Machine-learning estimates, not calculations

Formula, Theory, Remark, Work of separation [J/m²]
TbMg (100) [Pm-3m] deposited on BaTiO₃ (110) [P4mm], estimated r2SCAN+rVV10, this method failed a lab check: work of separation, 2.5
CaSnO₃ (001) [Pnma] deposited on Ca₃WO₆ (010) [P2₁/c], estimated r2SCAN+rVV10, -, 2.6
CdZnTe₂ (100) [P-4m2] [zincblende (110)] deposited on C (100) [Fd-3m], estimated r2SCAN+rVV10, -, 2.8
P21/m ZrS3(001) on R-3m Bi2Se3(0001), estimated r2SCAN+rVV10, -, 0.3
Os (0001) [P6₃/mmc] deposited on HfIr₃ (100) [Pm-3m], estimated r2SCAN+rVV10, -, 5.8
CaZn₂P₂ (0001) [P-3m1] deposited on MgI₂ (0001) [P-3m1], estimated r2SCAN+rVV10, -, 0.3
Na (110) [Im-3m] deposited on Nb₃Al₂C (110) [P4₁32], estimated r2SCAN+rVV10, -, 1.4
BaNb₄O₆ (001) [P4/mmm] deposited on Pd₄Se (001) [P-42₁c], estimated r2SCAN+rVV10, -, 1.7